Read every value below as a machine-learned estimate of what the stated method would give, not as a calculation or measurement. Some random noise has been added.

With the ML-estimated HSE06 functional, the binding energy (energy released when two neutral defects form a neutral pair) for the Te-on-O substitution and an interstitial O atom on neighbouring sites in BeO works out to 1.0 eV.
Note on N occupying one Ge site as a nearest neighbour of the Zr-on-Ge substitution in SiGe: pair binding strength (energy by which the neutral pair lies below its separate neutral constituents) with ML-estimated HSE06 is about 2.0 eV.
For substitutional P on the S site in the first coordination shell of the Mo vacancy in bulk 2H-MoS2, we find the ML-estimated HSE06 pair stabilization energy (energy saved by combining two neutral defects into a neutral complex) to be 1.1 eV.
Evaluating the relaxed interfacial work of separation for the W(110)/rock salt-type TiC(001) boundary decorated with 13.1 atoms/nm² of S (remark: not checked against measurements) with ML-estimated r2SCAN gives 1.1 J/m².
For Zn at a site normally held by Si at the junction of ZrGe and Si(001) (remark: an idealized interface), the ML-estimated r2SCAN solute segregation energy (energy with the dopant at its preferred interface site less that with it in the semiconductor) is -2.4 eV.
With the ML-estimated r2SCAN functional, the segregation energy for Sb substituting for Si at the interface between TiGe2 and Si(111) (remark: an idealized interface) works out to -0.83 eV.
For the Au(111)/rock salt-type BaO(001) boundary decorated with 3.8e14 atoms/cm² of B (remark: not checked against measurements), we find the ML-estimated r2SCAN relaxed separation work (lower of the values for leaving the impurity on the film or on the substrate) to be about 1.7 J/m2.
The ML-estimated HSE06 value of the interstitial trapping energy (energy before capture minus energy after, neutral charge states throughout) for the complex formed when the Zn interstitial joins a monovacancy with three As substituted in its first shell in germanium is 3.9 eV.
ML-estimated r2SCAN predicts the interfacial segregation energy (energy at the preferred interface site, taking the semiconductor interior as zero) for Se on a host lattice site at the Zr3Ga2/Si(001) interface (remark: an idealized interface) to be -2.38 eV.
For a system consisting of NiAl(110)/Sc2O3(110) (bixbyite structure) with Mg at 0.42 monolayer coverage between film and substrate (remark: not checked against measurements), the ML-estimated r2SCAN impurity-modified work of separation is 1.42 J/m2.
For Sb occupying one Mo site and a single Hf atom replacing Te on neighbouring sites in monolayer MoTe2, the pair stabilization energy (energy saved by combining two neutral defects into a neutral complex) expected from ML-estimated HSE06 is 1.9 eV.
The binding energy (neutral pair relative to its separate neutral parts, positive if bound) for substitutional Bi on the Te site adjacent to an empty Zn lattice site in zinc-blende ZnTe, according to ML-estimated HSE06, is about 0.24 eV.
We consider a layer of Sb(0001) on a substrate of SrF2(111) (fluorite structure) with 4.6 P atoms per square nanometre sandwiched between them (remark: not checked against measurements), for which the ML-estimated r2SCAN separation energy per unit area (after relaxation, impurity kept on the side that minimizes the energy) is 0.1 J/m².
ML-estimated HSE06 | a vacancy whose nearest neighbours include two C and two Sb in germanium (remark: all defects neutral) | total vacancy-dopant binding energy | about 3.6 eV
